Estimates, from a fitted model

Columns: ML-estimated highest Γ-point phonon frequency [cm⁻¹]; ML-estimated rigidity modulus [gigapascals]; ML-estimated thermal conductivity [W/(cm K)]; ML-estimated hardness [gigapascals]
BaS0.01Se0.99: 121, 23, 0.0461, 1.33
Cr2KNaO7: 996, 13, 0.0175, 2.01
AgLi2As: 336, 32, 0.0229, 2.17
Ir2ZnSe4: 264, 40, 0.0411, 4.31
ClOP: 997, 7.0, 0.0323, 1.23
Mg0.77Fe0.23O [Fm-3m]: 489, 100, 0.104, 8.4
In11LaSr3Ba: 168, 24, 0.076, 2.19
EuCoSe3 [Pnma]: 241, 28, 0.0155, 2.75